Surrogate-model predictions

Q: What does surrogate r2SCAN+rVV10 give for a rhombohedral Ti2O3 (01-12)/orthorhombic HfGe2 (001) junction?
A: The work of separation is 1.57 J/m².

Q: What does surrogate r2SCAN+rVV10 give for P4/mmm K2PtCl4(001) on Fm-3m Rb2TeCl6(100)?
A: The work of separation is 0.49 J/m².

Q: What does surrogate r2SCAN+rVV10 give for a tetragonal La2O2Te (102)/tetragonal ZnAl2Se4 (001) junction?
A: The work of separation is 1.19 J/m².

Q: What does surrogate r2SCAN+rVV10 give for a tetragonal Pd4Se (100)/hexagonal YSi2 (10-11) junction?
A: The work of separation is 3.57 J/m².

Task: estimate the surrogate r2SCAN+rVV10 result for a cubic GeTe (110)/cubic TlCl (100) junction.
Answer: work of separation 0.25 J/m²

Task: estimate the surrogate r2SCAN+rVV10 result for a SiC (110) (F-43m)/hexagonal GaN (0001)B junction.
Answer: work of separation 2.59 J/m²

Q: What does surrogate r2SCAN+rVV10 give for Im-3m Nb(110) on Pm-3m SrTiO3(100) (remark: this method failed a lab check: work of separation)?
A: The work of separation is 2.78 J/m².

Q: What does surrogate r2SCAN+rVV10 give for a monoclinic La2Si2O7 (011)/orthorhombic BiGaO3 (001) junction?
A: The work of separation is 0.76 J/m².

Q: What does surrogate r2SCAN+rVV10 give for Ca (001) on top of Ti-terminated TiB2 (0001) (remark: this method has passed no lab check, and failed one on pairs that react)?
A: The work of separation is 2.05 J/m².

Task: estimate the surrogate r2SCAN+rVV10 result for a cubic TiN (100)/hexagonal LaCu2 (10-11) junction.
Answer: work of separation 1.58 J/m²

Task: estimate the surrogate r2SCAN+rVV10 result for Co (0001) on top of N-terminated Ti3AlN (001) (remark: this method has passed no lab check, and failed one on pairs that react).
Answer: work of separation 3.48 J/m²

Q: What does surrogate r2SCAN+rVV10 give for P-3m1 La2O2S(01-11) on Pnma LaBO3(100)?
A: The work of separation is 0.91 J/m².

Task: estimate the surrogate r2SCAN+rVV10 result for I-42d ZnCN2(100) on R-3m Cs2O(10-14).
Answer: work of separation 0.85 J/m²

Task: estimate the surrogate r2SCAN+rVV10 result for a tetragonal Ir3Si (001)/cubic Sr3SnO (100) junction.
Answer: work of separation 2.88 J/m²

Task: estimate the surrogate r2SCAN+rVV10 result for a cubic Rb2O (110)/monoclinic BiSe2 (100) junction.
Answer: work of separation 1.18 J/m²

Q: What does surrogate r2SCAN+rVV10 give for a hexagonal PtSn (10-10)/trigonal BaMg2Sb2 (0001) junction (remark: this method failed a lab check: work of separation)?
A: The work of separation is 1.36 J/m².

Q: What does surrogate r2SCAN+rVV10 give for Pm-3m ScAl3(110) on P42/mnm GeO2(110) (remark: this method failed a lab check: work of separation)?
A: The work of separation is 1.97 J/m².

Task: estimate the surrogate r2SCAN+rVV10 result for a cubic CoSi (100)/cubic Ir2P (100) junction.
Answer: work of separation 4.66 J/m²

Task: estimate the surrogate r2SCAN+rVV10 result for Pt (111) on top of HfSiO4 (100) (remark: this method failed a lab check: a work of adhesion's change between two substrates).
Answer: work of separation 1.03 J/m²

Q: What does surrogate r2SCAN+rVV10 give for a cubic ScAl3 (100)/cubic Li3NbO4 (100) junction (remark: this method failed a lab check: work of separation)?
A: The work of separation is 1.7 J/m².

Q: What does surrogate r2SCAN+rVV10 give for P-31m Ta2N(11-2-1) on P63/mmc PdTe(0001)?
A: The work of separation is 3.07 J/m².

Task: estimate the surrogate r2SCAN+rVV10 result for a hexagonal NbN (10-11)/orthorhombic CaAg (001) junction.
Answer: work of separation 2.23 J/m²

Task: estimate the surrogate r2SCAN+rVV10 result for a hexagonal Co (10-11)/orthorhombic Ag2SO4 (001) junction (remark: this method failed a lab check: work of separation).
Answer: work of separation 1.43 J/m²

Q: What does surrogate r2SCAN+rVV10 give for a tetragonal Ta2Si (101)/tetragonal Gd2BiO2 (001) junction?
A: The work of separation is 2.57 J/m².